ML-r²SCAN+SOC gives O24Pd5Sr15 (C2) a valence spin splitting coefficient α of 0.064 eV Å.
ML-r²SCAN+SOC predicts that F21Ge4Mg2Tl9 (Pm) has a valence spin splitting coefficient α of 0.091 eV Å.
ML-r²SCAN+SOC predicts that CuInNd2S5 (Pnma) has a valence spin splitting coefficient α of 0.000 eV Å.
ML-r²SCAN+SOC gives C12H10BrF3O3 (P-1) a valence spin splitting coefficient α of 0.000 eV Å.
ML-r²SCAN+SOC gives Sr6In2H2I2O17 (P-4) a valence spin splitting coefficient α of 0.063 eV Å.
ML-r²SCAN+SOC predicts that AgAlO5Y2 (R-3m) has a valence spin splitting coefficient α of 0.000 eV Å.
ML-r²SCAN+SOC predicts that I8O5Rb2SiSnTa2 (C2) has a valence spin splitting coefficient α of 0.256 eV Å.
ML-r²SCAN+SOC gives H10N4O6Si6 (C2/c) a valence spin splitting coefficient α of 0.000 eV Å.
ML-r²SCAN+SOC gives Cl7KMg2Rb2 (I4/mmm) a valence spin splitting coefficient α of 0.000 eV Å.
ML-r²SCAN+SOC predicts that Cs2GaNaP2 (Ibam) has a valence spin splitting coefficient α of 0.000 eV Å.
ML-r²SCAN+SOC gives Al3Fr6KNa2Sb6 (P-1) a valence spin splitting coefficient α of 0.000 eV Å.
ML-r²SCAN+SOC predicts that Li3Ca2NpS6 (P21) has a valence spin splitting coefficient α of 0.095 eV Å.